compound; theory; remark; Young's modulus [GPa]
amorphous Ge39Ga25Zn20Hf16 oxide; ML-r²SCAN+rVV10; a learned potential made the glass; 94